At the ML-r2SCAN level, Y<sub>6</sub>LuZnAg<sub>3</sub>Ru<sub>3</sub> (Amm2, orthorhombic) shows an intraband plasma frequency of 3.0 eV.

According to ML-r2SCAN, Pt2PdAl (P4/mmm) has an intraband plasma frequency of 5.2 eV.

According to ML-r2SCAN, Hf4AsC2Bi (P-6m2) has an intraband plasma frequency of 4.4 eV.

At the ML-r2SCAN level, La<sub>3</sub>Ir<sub>2</sub>In<sub>3</sub> (C2/m, monoclinic) shows an intraband plasma frequency of 3.1 eV.